Predictions of a model fitted to DFT.

Formula & Symmetry & Theory & Result \\
\hline
RbPaSeS$_{2}$ & Cmm2, orthorhombic & ML-r2SCAN shifted to the HSE06 gap & threshold energy for direct absorption of 10 per micrometer 2.4 eV \\
MnAu4 & I4/mmm & ML-r²SCAN & reflectance at 650 nm 64 % \\
Ba4TcN5 & P2/m & ML-r2SCAN shifted to the HSE06 gap & n(589 nm) 2.9 \\
LuYMgS4 & Imma & ML-r2SCAN+rVV10 and r2SCAN & polaron binding energy for holes 87 meV \\
HfTiC & C2/m & ML-r²SCAN & B 141 GPa \\
LaMnCu & P3m1, trigonal & ML-r²SCAN & N(E$_{F}$) 0.7 per eV per atom \\
BaCaHfThO6 & P2 & ML-r2SCAN and HSE06 & maximum thickness-mode electromechanical coupling coefficient k_t² 0.9 % \\
Ba2TcO5 & I4mm & ML-r2SCAN shifted to the HSE06 gap & n$_{∞}$ 2.0 \\